compound  space group  theory  formation energy [eV/atom]
YZn5Sc7  Imm2  ML-r2SCAN meta-GGA  -0.3